None of the values below was calculated or measured; each is a machine-learned estimate of what the named method would yield. Some random noise has been added.

Note on Ge containing a single Ca atom replacing Ge and the W_Ge substitutional defect as nearest neighbours (remark: all defects neutral): pair binding energy with ML-estimated HSE06 is 1.8 eV.
With ML-estimated HSE06, the neutral-pair binding energy for substitutional Pt on the Zr site directly beside an interstitial F atom in Hf0.5Zr0.5O2 in hafnia's polar orthorhombic form, with Hf and Zr in alternate (001) planes is 1.18 eV.
In ML-estimated r2SCAN, the work of separation associated with TiAl(101) on Al-ended 211 MAX-type Ti2AlN(0001) with F impurities at 9.3e14 cm⁻² where the two meet (remark: not checked against measurements) is 0.5 J/m2.
Density functional theory with ML-estimated r2SCAN+rVV10 puts the relaxed adhesion energy (work per area to split the interface, minimized over which surface keeps the impurity) for the Cu3Au(111)/TiO2(110) (rutile structure) stack with H at an areal density of 10.5 nm^-2 between the layers (remark: this method failed a lab check: a work of adhesion's change between two substrates) at about 0.69 J/m2.
The ML-estimated HSE06 result for the pair dissociation energy (energy needed to split the neutral pair into isolated neutral defects) of silicon containing the S_Si substitutional defect and Sn on a host lattice site as nearest neighbours is 0.85 eV.
At the ML-estimated HSE06 level, the defect-pair binding energy (all species neutral, positive for attraction) for one Ti atom in place of a host Al atom and As on the O sublattice in adjacent positions in the α-Al2O3 lattice is 4.5 eV.
Based on ML-estimated HSE06, the pairwise binding energy for the Al interstitial adjacent to a single Sb atom replacing O in TiO2 (P42/mnm) (remark: all defects neutral) is estimated at -0.18 eV.
Turning to Pt(001) bonded to berlinite-type GaPO4(01-12) with N at 6.0 atoms per nm² in between (remark: not checked against measurements), the ML-estimated r2SCAN work of separation amounts to 0.1 J/m2.
The value we adopt for the ML-estimated HSE06 neutral complex binding energy of the first-neighbour pair formed by a substitutional Cr atom and Nb at an interstitial site in Si (Fd-3m) is about 2.4 eV.
Result for substitutional Mn on the Zn site and interstitial Co side by side in ZnO (P63mc), ML-estimated HSE06 level, defect-pair binding energy (all species neutral, positive for attraction): 1.8 eV.
With the ML-estimated HSE06 functional, the pair dissociation energy (energy needed to split the neutral pair into isolated neutral defects) for an extra S atom between lattice sites immediately neighbouring N on a host lattice site in germanium works out to about 2.6 eV.
If ML-estimated r2SCAN is used for S on the Si sublattice at the Nb3Ge/Si(111) interface (remark: an idealized interface), the resulting segregation energy (best interface site versus semiconductor bulk, negative values favour pile-up) is -2.1 eV.
The table lists the ML-estimated HSE06 neutral-pair binding energy (positive when the pair is more stable than its separate neutral parts) for Ti on a host lattice site immediately neighbouring an extra Ta atom between lattice sites in silicon as 1.9 eV.
For the defect in germanium made by adding an interstitial Cr atom to a vacancy decorated with three P on adjacent substitutional sites (remark: all defects neutral), ML-estimated HSE06 gives the stepwise interstitial binding energy as 3.9 eV.
The ML-estimated HSE06 pair stabilization energy (energy saved by combining two neutral defects into a neutral complex) for a defect pair in Si with the Sc-on-Si substitution next to Zr at an interstitial site is 2.5 eV.
The ML-estimated HSE06 neutral complex binding energy for interstitial Mn and a single Ru atom replacing Si in adjacent positions in the SiGe, ordered as zinc blende (the real alloy is random) lattice is about 1.69 eV.
ML-estimated r2SCAN | an interface between Hf3Si2 (U3Si2 type) and Si(111) containing As occupying one Si site (remark: an idealized interface) | energy of segregation (dopant at the optimal interface site minus dopant in the semiconductor) | about -1.1 eV
